Estimates, from a fitted model

# ML-estimated band gap E_g [eV]; ML-estimated thermal conductivity [W/(cm K)]; ML-estimated dielectric constant
DyIr4In2Ge4 = 0.33, 0.0275, 28.0
BaYAgS3 [Cmcm, no. 63] = 2.64, 0.0119, 13.8
Ta10AlSe16 = 0.27, 0.0171, 17.1
Sr2GdTaO6 = 4.66, 0.0250, 28.4
Cs2Ge(AsSe3)2 = 1.67, 0.0057, 12.2
Zn0.75Cr2Hg0.25S4 = 1.57, 0.0297, 10.7
Dy2Zr2S7 [Fd-3m, no. 227] = 1.63, 0.0102, 36.3
FeH0.02F2.98 = 4.33, 0.050, 8.7